- amorphous 92.8SiO2-3.1Ta2O5-4.1TiO2 (mol%): ML-DFT-HSE06 (remark: a learned potential made the glass) estimated gap with tail states 5.6 eV
- amorphous Sb24Se42Ga34: ML-DFT-HSE06 (remark: a learned potential made the glass) estimated gap without tail states 1.9 eV